According to ML-r²SCAN+rVV10, the (10-12) facet of hexagonal Al6S5Se (space group P-62m) has a surface energy σ of 0.79 J/m².